Surrogate-model predictions

With ML-predicted HSE06, we obtain for Al occupying one Si site as a nearest neighbour of Lu substituting for Si in alpha-quartz SiO2 a binding energy (positive if they attract) (between neutral defects) of 1 eV.
With ML-r2SCAN, we obtain for interstitial In diffusion in SiC (space group P63mc) (4H, charge 0) a hopping barrier for long-range diffusion of 1.92 eV.
With ML-HSE06, we obtain for substitutional Ge on the C site immediately neighbouring a vacancy on the C sublattice in diamond a binding energy (positive if they attract) (Fermi level at the valence band's top) of 5.58 eV.
Calculations on a Sc atom occupying a Hf site paired with a Co interstitial in monoclinic HfO2 (space group P21/c) with surrogate HSE06 yield a fixed-charge binding energy for Sc_Hf(-1) + Co_i(-1) → Sc_Hf–Co_i(-2) of 0.09 eV.
With surrogate HSE06, we obtain for a vacant O site paired with the Te_O substitutional defect at nearest-neighbour distance in β-Ga2O3 (remark: shallow levels aren't counted) a +6/+4 thermodynamic level below the CBM of 3.91 eV.
With ML-estimated HSE06, we obtain for P on N's site next to Sn on Ga's site in wurtzite GaN a binding energy with the Fermi level at the valence band's top of -0.23 eV.
With ML-predicted HSE06, we obtain for the In_Sn-In_Sn complex in litharge-type SnO (remark: shallow levels aren't counted) a transition level above valence band (-1/-2) of 0.27 eV.
With estimated HSE06, we obtain for W on Hf's site next to Zn on Hf's site in HfZrO4 (space group Pc) (an ordered alloy) (remark: shallow levels aren't counted) a -2/-3 level relative to the VBM of 4.98 eV.